formula; functional; shortest interfacial contact distance [Å]
YNiBi(110)/CuBr(110) interface; ML-r2SCAN+rVV10; 2.42
trigonal SiO2(10-11)/monoclinic BiTaO4(010) interface; ML-r2SCAN+rVV10; 1.61